Estimates, from a fitted model

Columns: ML-estimated static dielectric constant; ML-estimated linear thermal expansion coefficient [10⁻⁶/K]; ML-estimated volume per atom [Å³]; ML-estimated melting point [K]; ML-estimated electronic dielectric constant
Mn₃Sb₂O₈ (P2₁/c, No. 14) = 14.4 8.5 11.67 1654 4.1
Pr₃InMoCl₂O₈ = 15.0 10.7 15.86 1669 4.1
Sr6Y2SiRh2O14 = 12.4 10.9 14.21 1953 3.9
Pb₀.₉₆Tl₀.₀₄Se = 262 19.6 28.8 1295 23
BeGeP₂ = 10.7 5.1 17.40 1633 9
CeNbO₆Ti = 38.4 8.1 12.79 2017 4.8
CaHo₂NiO₅ = 19.6 11.2 12.35 2330 4.1
In₆W₀.₁Te₀.₉O₁₂ = 17.3 9.4 12.22 1892 4.1
TlBrO₃ = 16.0 43.8 17.31 598 3.9
Tl₁.₅₆K₁.₅₆PO₄ (Pnma, No. 62) = 11.5 25.3 18.22 980 3.2
EuNbCd₂O₆ = 24.9 7.7 13.14 1782 4.6
Ca₃Ba₂(ClO₂)₂ = 13.2 16.5 19.88 1760 3.4
NO2Se4Y5 (C2/m) = 16.2 10.0 20.9 1908 6.0
Bi₀.₆Lu₀.₄VO₄ = 26.1 6.7 13.51 1467 5.0
MgTi₄Cu₃O₁₂ = 110 9.4 9.86 1790 6.2
Sn₀.₇₆Cd₀.₂₄O = 15.0 13.7 17.38 1158 6.5